compound  space group  system  method  remark  result
In0.1875Ga0.8125As/Al0.1875Ga0.8125As on GaAs0.1875P0.8125(001)  -  -  ML-HSE06 + SOC  this method failed a lab check  electron barrier from the first layer into the second 0.27 eV
La3Sb2S  C2/m  (221)-oriented surface  ML-r2SCAN+rVV10  -  work function 3.12 eV
Ni2Ge3O8  C2/m  (20-1)-oriented surface  ML-r2SCAN+U+rVV10  -  surface energy 1.13 J/m2
strontium magnesium phosphide (SrMg5P4)  P-3m1  (10-12)-oriented surface  ML-r2SCAN+rVV10  -  ionization potential 4.02 eV
InGaAs (In fraction 0.9375)/InP heterostructure on In0.125Al0.875As(001)  -  -  ML-HSE06 + SOC  this method failed a lab check  electron barrier from the first layer into the second 0.47 eV
hafnium sulfide (Hf5S2)  C2/m  (101)-oriented surface  ML-DFT (r2SCAN)  -  surface energy 1.54 J/m2
ScSe deposited on AlAs(110)  -  -  ML-DFT (r2SCAN)  -  interface energy 0.19 J/m²
ZrW2 on GaN(000-1)  -  -  ML-r2SCAN with HSE06 band edges  this method failed a lab check  electron barrier 0.42 eV
Au-Zn-In compound Au28Zn12In11  R3m  -  ML-DFT (r2SCAN)  -  shear modulus 20.3 GPa
palladium sulfide (PdS)  I41/amd  -  ML-r2SCAN+rVV10  -  shear modulus 24.2 GPa
zirconium nitride (Zr4N5)  C2/m  (001)-oriented surface  ML-DFT (r2SCAN)  -  work function 3.67 eV
zinc oxide (ZnO)  P63mc  (10-10)-oriented surface  ML-r2SCAN+U  -  ionization potential 5.83 eV